Output of a DFT surrogate (not first-principles results).

| Crystal | Space group | Case | Theory | Formation energy [eV] |
|---|---|---|---|---|
| BeAl2SiP4 | I-42m | neutral P vacancy, P-rich | ML-r2SCAN meta-GGA | 3.95 |
| FeRu4Ga3 | Im-3m | neutral Fe vacancy, Fe-rich | ML-r2SCAN meta-GGA | 2.34 |
| Sr3HfO5 | P4/mmm | neutral Sr vacancy, in the strontium-rich limit | ML-r2SCAN+U | 7.26 |
| InCuO2 | R-3m | neutral Cu vacancy, in the copper-rich limit | ML-r2SCAN meta-GGA | 1.27 |
| Ti2ZrN | P6_3/mmc | neutral N vacancy, in the nitrogen-rich limit | ML-r2SCANh | 4.73 |
| YZnAsO | R-3m | neutral Zn vacancy, Zn-rich | ML-r2SCAN meta-GGA | 1.07 |
| Cr4GaGeN2 | P-6m2 | neutral N vacancy, in the nitrogen-rich limit | ML-r2SCAN meta-GGA | 2.10 |
| Rb3Ge3Bi2AsO12 | P6_3/mcm | neutral Ge vacancy, in the germanium-rich limit | ML-r2SCAN meta-GGA | 7.16 |
| Li12Mg3Si2Zr7N18 | C2/m | neutral N vacancy, in the nitrogen-rich limit | ML-r2SCAN meta-GGA | 3.89 |
| HfAs4O12 | C2 | neutral O vacancy, in the oxygen-rich limit | ML-r2SCAN meta-GGA | 1.73 |
| Ti5PtPb3 | P6_3/mcm | neutral Pt vacancy, in the platinum-rich limit | ML-r2SCAN meta-GGA | 2.35 |
| NbNi2Zr | Pmmn | neutral Nb vacancy, in the niobium-rich limit | ML-r2SCAN meta-GGA | 2.36 |